Approximate values from a learned model (not first-principles results):

MnGa4In3 (space group P4/mmm, #123) was studied in ML-DFT-r2SCAN, where its states at the Fermi level equals 0.42 per eV per atom.
Within ML-DFT-HSE06, the (100) surface plane of GeW2O8 (space group C2/c, #15) (from the bulk band edges) is found to have an electron affinity of 5.5 eV.
TiN(001) bonded to B-terminated aluminium diboride-type NbB2(0001) was studied in ML-r2SCAN+rVV10 (remark: this method failed a lab check), where its contact angle equals 73 degrees.
Li2MnNiPbF10 (space group P21/m) was studied in ML-r2SCAN+U shifted to the HSE06 gap, where its onset of direct absorption at 1 per μm equals 3.2 eV.